Surrogate-model predictions for possibly hypothetical materials

Task: estimate the ML-r²SCAN+rVV10 result for La8As3SSe4 (space group R-3m).
Answer: wavelength (dip in reflectance) 705 nm

Task: estimate the ML-r2SCAN result for BaY2Mg2 intermetallic (space group P4mm).
Answer: interband ε2 (3 eV) 8